Calculated results with some random noise added

anatase (TiO2), single O vacancy as a nearest neighbour of Al substituting for Ti; approximate HSE06; location of ε(+2/+1) above the valence band edge: 1.22 eV
zinc-blende BAs, C on As's site next to a vacancy of As; approximate HSE06 (remark: C_As–v_As(0) can rearrange into a lower defect; C_As–v_As(-1) can rearrange into a lower defect); 0/-1 level, VBM-referenced: 1.09 eV
alpha-quartz GeO2 in P3121, complex of nitrogen replacing an oxygen atom and phosphorus on the germanium site; approximate HSE06; transition level above valence band (+2/+1): 0.16 eV
polar orthorhombic HfO2, first-neighbour pair formed by the Hf monovacancy and the V_O defect; approximate HSE06 (remark: the host may rearrange around v_Hf–v_O(+1); the host may rearrange around v_Hf–v_O(0)); transition level for +1/0 relative to the VBM: 0.7 eV
4H-SiC, extra, interstitial fluorine atom beside a carbon interstitial; approximate HSE06 (remark: the host may rearrange around C_i–F_i(+3); the host may rearrange around C_i–F_i(+1)); transition level above valence band (+3/+1): 1.04 eV
zinc-blende ZnSe in F-43m, V_Zn defect and Al on the Zn sublattice side by side; approximate HSE06 (remark: the host may rearrange around Al_Zn–v_Zn(+1)); +1/0 thermodynamic level (from VBM): 0.73 eV
HfZrO4 in Pc, nearest-neighbour configuration of a single Ga atom replacing Hf and Sr occupying one Hf site, an ordered alloy; approximate HSE06 (remark: the host may rearrange around Ga_Hf–Sr_Hf(-1)); -1/-3 level, VBM-referenced: 1.71 eV
monoclinic Ga2O3, nearest-neighbor pair of a gallium vacancy and aluminum in place of one gallium atom; approximate HSE06 (remark: Al_Ga–v_Ga(+1) can rearrange into a lower defect; Al_Ga–v_Ga can rearrange into a lower defect); ε(+1/0) − E_V: 0.98 eV
α-quartz SiO2, complex of the Zr_Si substitutional defect and a single S atom replacing O at nearest-neighbour separation; approximate HSE06; ε(0/-1) referenced to the valence band edge: 6.89 eV
sapphire (Al2O3), nearest-neighbour configuration of the H_i defect and substitutional N on the O site; approximate HSE06 (remark: N_O–H_i(+4) may not be converged; the host may rearrange around N_O–H_i(+4)); ε(+4/+2) above the valence band maximum: 0.62 eV
SiGe, ordered as zinc blende (the real alloy is random), F_i interstitial beside the Si vacancy; approximate HSE06 (remark: v_Si–F_i(+1) can rearrange into a lower defect; v_Si–F_i(0) can rearrange into a lower defect); transition level above valence band (+1/0): 0.09 eV
bixbyite In2O3, Zn on In's site next to interstitial F; approximate HSE06 (remark: Zn_In–F_i(0) can rearrange into a lower defect; the host may rearrange around Zn_In–F_i(0); Zn_In–F_i can rearrange into a lower defect); position of the 0/-1 level above the VBM: 0.71 eV